Approximate values: calculated results with some random noise added.

The approximate HSE06 prediction for the binding energy (positive if they attract) (between neutral defects) of Al incorporated on the Y sublattice paired with N incorporated on the O sublattice (Al_Y–N_O) in cubic yttrium(III) oxide (Ia-3) is 0.2 eV.
Method: approximate HSE06; property: transition level above valence band (-1/-2); structure: B incorporated on the Si sublattice paired with vanadium incorporated on the Si sublattice in 4H-silicon carbide (P63mc); value: 2.55 eV.
Method: approximate r²SCAN; property: transition level above valence band (+1/0); structure: P incorporated on the Si sublattice paired with an O-site vacancy (P_Si–V_O) in tetragonal ZrSiO4 (zirconium orthosilicate) (I41/amd); value: 4.69 eV.
The short answer is that the approximate r2SCAN+rVV10 with HSE06 band edges conduction offset (film less substrate) for the ScPdSb(100)/MgSe2(100) interface is -1.28 eV.
Within the approximate r²SCAN approximation, the segregation energy (from the interior of Si) for bismuth substituted for germanium or silicon at the interface of Ge grown on Si(110) (areal density 0.8 × 10¹⁴ cm⁻²) takes the value -0.1 eV.
The approximate r2SCAN+rVV10 with HSE06 band edges value of the valence offset (film less substrate) for the SnO2(110)/In2Si2O7(010) interface is -1.9 eV.
For migration of the Mo interstitial in zinc-blende gallium(III) arsenide (F-43m, charge state 0) (remark: If the spin changes on the way, to 4 unpaired electrons, the barrier in r2SCAN could be as low as 1.26 eV; If the spin changes on the way, to 4 unpaired electrons, the barrier in HSE06 could be as low as 1.27 eV; If the spin changes on the way, to 2 unpaired electrons, the barrier in r2SCAN in the smaller cell could be as low as 1.69 eV), approximate HSE06 gives the migration barrier (in all three dimensions) as about 2.42 eV.
Note that the approximate PBE0 transition level above valence band (+8/+7) for C incorporated on the O sublattice paired with Cu at an interstitial site (C_O–Cu_i) in α-aluminium oxide (R-3c) (remark: C_O–Cu_i(+8) may not be converged; C_O–Cu_i(+7) may not be converged; the host may rearrange around C_O–Cu_i(+7); a level of C_O–Cu_i may be missing) is 0.35 eV.
Approximate r²SCAN puts the segregation energy (from the interior of Si0.75Ge0.25) for a substitutional Be impurity (Ge or Si site) at the Si0.75Ge0.25-on-Si(001) interface (areal density 1.69 × 10¹⁴ cm⁻²) (remark: the alloy is an ordered stand-in) at about 0.04 eV.
The approximate r2SCAN+rVV10 with HSE06 band edges prediction for the hole barrier from the lower sheet into the upper of 1L-PdS2/1L-PtTe2 (remark: this method failed a lab check: barrier for holes) is 1.2 eV.
